Machine-learning estimates, not calculations

Q: What does surrogate r2SCAN+rVV10 give for P4/nmm Ta2Se(001) on Fd-3m YNi2(100)?
A: The work of separation (WoS) is 1.48 J/m².

Task: estimate the surrogate r2SCAN+rVV10 result for the PtGe(101)/Sb(0001) interface.
Answer: work of separation (WoS) 1.13 J/m²